Machine-learning estimates, not calculations

ML-predicted r²SCAN+rVV10 run on hexagonal Sr(101̄0) on a monoclinic TaAs₂(101̄) substrate finished: W_sep = 2.17 J m-2
ML-predicted r²SCAN+rVV10 run on film of TiAl(101) on C40-structured VSi₂(0001) (remark: this method has passed no lab check, and failed one on pairs that react) finished: W_sep = 3.66 J m-2
ML-predicted r²SCAN+rVV10 run on cubic PrCd(111) on a cubic Pd₃Sn(100) substrate finished: W_sep = 3.32 J m-2
ML-predicted r²SCAN+rVV10 run on film of V(110) on tungsten carbide-structured MoC(101̄1) (remark: this method has passed no lab check, and failed one on pairs that react) finished: W_sep = 5.15 J m-2
ML-predicted r²SCAN+rVV10 run on cubic Ta(100) on a tetragonal Bi₂MgO₆(100) substrate (remark: this method failed a lab check: work of separation) finished: W_sep = 6.18 J m-2
ML-predicted r²SCAN+rVV10 run on tetragonal TbPO₄(110) on a trigonal MgAl₂C₂(0001) substrate finished: W_sep = 1.3 J m-2
ML-predicted r²SCAN+rVV10 run on tetragonal NbPd₃(001) on an orthorhombic BaMgF₄(010) substrate (remark: this method failed a lab check: work of separation) finished: W_sep = 0.69 J m-2
ML-predicted r²SCAN+rVV10 run on hexagonal AlB₂(101̄2) on a cubic NaBr(100) substrate (remark: this method failed a lab check: work of separation) finished: W_sep = 0.47 J m-2
ML-predicted r²SCAN+rVV10 run on tetragonal Ni₃P(110) on a hexagonal Ti(101̄0) substrate finished: W_sep = 4.32 J m-2
ML-predicted r²SCAN+rVV10 run on cubic PrHg(110) on a tetragonal NbTe₄(110) substrate finished: W_sep = 1.58 J m-2
ML-predicted r²SCAN+rVV10 run on Ni(001) on In2O3(11−20) (corundum structure) (remark: this method failed a lab check: a work of adhesion's change between two substrates) finished: W_sep = 2.09 J m-2
ML-predicted r²SCAN+rVV10 run on tetragonal Hf₅Te₄(100) on a tetragonal NbAs(001) substrate finished: W_sep = 2.01 J m-2
ML-predicted r²SCAN+rVV10 run on hexagonal Hf₅Ge₃(101̄0) on a cubic AgI(110) substrate (remark: this method failed a lab check: work of separation) finished: W_sep = 1.76 J m-2
ML-predicted r²SCAN+rVV10 run on cubic La(111) on a tetragonal Sr₄As₂O(001) substrate (remark: this method failed a lab check: work of separation) finished: W_sep = 0.94 J m-2
ML-predicted r²SCAN+rVV10 run on cubic Nb(110) on an orthorhombic Bi₂SiO₅(100) substrate (remark: this method failed a lab check: work of separation) finished: W_sep = 3.84 J m-2
ML-predicted r²SCAN+rVV10 run on Pnma CoB(210) on C2/m Gd3BiO3(100) (remark: this method failed a lab check: work of separation) finished: W_sep = 1.84 J m-2
ML-predicted r²SCAN+rVV10 run on cubic LuPd(110) on an orthorhombic Zn₂PN₃(100) substrate (remark: this method failed a lab check: work of separation) finished: W_sep = 1.93 J m-2
ML-predicted r²SCAN+rVV10 run on monoclinic Ta₆S(101̄) on a cubic Cs₂ZrCl₆(110) substrate (remark: this method failed a lab check: work of separation) finished: W_sep = 0.59 J m-2
ML-predicted r²SCAN+rVV10 run on hexagonal LiPd(101̄0) on an orthorhombic YScO₃(100) substrate (remark: this method failed a lab check: work of separation) finished: W_sep = 1.58 J m-2
ML-predicted r²SCAN+rVV10 run on orthorhombic CrB(010) on a rhombohedral BaTiO₃(112̄0) substrate (remark: this method failed a lab check: work of separation) finished: W_sep = 1.48 J m-2
ML-predicted r²SCAN+rVV10 run on orthorhombic CaAg(010) on a rhombohedral RbLuO₂(101̄4) substrate (remark: this method failed a lab check: work of separation) finished: W_sep = 0.51 J m-2
ML-predicted r²SCAN+rVV10 run on hexagonal Zr₅Al₃C(101̄0) on a hexagonal MoSe₂(0001) substrate (remark: this method failed a lab check: work of separation) finished: W_sep = 0.92 J m-2
ML-predicted r²SCAN+rVV10 run on trigonal La₂O₃(0001) on an orthorhombic Ag₂SeO₄(001) substrate finished: W_sep = 0.91 J m-2
ML-predicted r²SCAN+rVV10 run on hexagonal YSi₂(101̄1) on an orthorhombic ZrGeTe₄(010) substrate (remark: this method failed a lab check: work of separation) finished: W_sep = 0.53 J m-2
ML-predicted r²SCAN+rVV10 run on cubic VRh₃(111) on a rhombohedral MoS₂(0001) substrate (remark: this method failed a lab check: work of separation) finished: W_sep = 1.77 J m-2
ML-predicted r²SCAN+rVV10 run on cubic Nb₃Pt(111) on a hexagonal Ti(0001) substrate finished: W_sep = 4.52 J m-2
ML-predicted r²SCAN+rVV10 run on P-6m2 LiPd(10-10) on Fm-3m TaN(100) finished: W_sep = 2.23 J m-2
ML-predicted r²SCAN+rVV10 run on hexagonal LiPd(101̄0) on a rhombohedral Fe₂O₃(0001) substrate (remark: this method failed a lab check: work of separation) finished: W_sep = 2.24 J m-2
ML-predicted r²SCAN+rVV10 run on cubic Pt(100) on an orthorhombic WP₂(111) substrate finished: W_sep = 3.86 J m-2
ML-predicted r²SCAN+rVV10 run on P-31m Ta2N(11-2-1) on Ibam SiS2(100) (remark: this method failed a lab check: work of separation) finished: W_sep = 0.88 J m-2
ML-predicted r²SCAN+rVV10 run on cubic LaRh₂(100) on a hexagonal Ti₂AlN(0001) substrate finished: W_sep = 4.05 J m-2
ML-predicted r²SCAN+rVV10 run on trigonal BaZnO₂(101̄0) on an InSe(0001) [P6₃/mmc] substrate finished: W_sep = 0.41 J m-2